Machine-learning estimates, not calculations

ML-r2SCAN+rVV10 predicts that P63/mcm Y5Si3(10-10) on F-43m InAs(110) (remark: this method failed a lab check: work of separation) has a W_sep of 1.94 J m⁻².